rhombohedral RbDyS2(10-14) grown on orthorhombic LaFeO3(100) was studied in ML-r2SCAN+rVV10 (remark: this method failed a lab check), where its work of separation equals 0.93 J/m².
Within ML-r2SCAN+rVV10, cubic PbTe(100) grown on hexagonal MgTe(11-20) (remark: this method failed a lab check) is found to have a work of separation of 0.40 J/m².
perovskite YScO3(100) grown on bcc Mo(100) was studied in ML-r2SCAN+rVV10 (remark: this method failed a lab check), where its work of separation equals 2.25 J/m².
trigonal Pr2O2S(01-11) grown on orthorhombic BaZnOS(010) was studied in ML-r2SCAN+rVV10 (remark: this method failed a lab check), where its work of separation equals 0.58 J/m².
Within ML-r2SCAN+rVV10, cubic GaSb(110) grown on cubic Li3Sb(111), coincidence cell 2 (remark: this method failed a lab check) is found to have a work of separation of 0.57 J/m².
Within ML-r2SCAN+rVV10, P4/nmm LaOF(100) on Ia-3 In2O3(100) (remark: this method failed a lab check) is found to have a work of separation of 1.79 J/m².
orthorhombic ScGe2(010) grown on cubic MgAg(110) was studied in ML-r2SCAN+rVV10 (remark: this method failed a lab check), where its work of separation equals 2.13 J/m².
Fm-3m NbN(100) on Fm-3m TbN(100) was studied in ML-r2SCAN+rVV10 (remark: this method failed a lab check), where its work of separation equals 1.33 J/m².
hexagonal BaAg5(11-21) grown on α-CdP2(110), coincidence cell 3 was studied in ML-r2SCAN+rVV10 (remark: this method failed a lab check), where its work of separation equals 1.12 J/m².
cubic CrN(100) grown on anti-ThCr2Si2-type Gd2BiO2(001) was studied in ML-r2SCAN+rVV10 (remark: this method failed a lab check), where its work of separation equals 1.99 J/m².
tetragonal Hf3Ge2(100) grown on β-PbF2(111) was studied in ML-r2SCAN+rVV10 (remark: this method failed a lab check), where its work of separation equals 1.96 J/m².
hexagonal BaNiO3(10-10) grown on fcc Au(100) was studied in ML-r2SCAN+rVV10 (remark: this method failed a lab check), where its work of separation equals 0.68 J/m².
tetragonal Sn(100) grown on orthorhombic HfSi2(010) was studied in ML-r2SCAN+rVV10 (remark: this method failed a lab check), where its work of separation equals 2.07 J/m².
tetragonal SnO(001) grown on rhombohedral MgCN2(11-20), coincidence cell 2 was studied in ML-r2SCAN+rVV10 (remark: this method failed a lab check), where its work of separation equals 0.31 J/m².
Within ML-r2SCAN+rVV10, trigonal Mg4Ta2O9(0001) grown on zircon-type GdVO4(110) (remark: this method failed a lab check) is found to have a work of separation of 0.90 J/m².
cubic LaPb3(110) grown on β-Ba2TiO4(10-1) was studied in ML-r2SCAN+rVV10 (remark: this method failed a lab check), where its work of separation equals 0.99 J/m².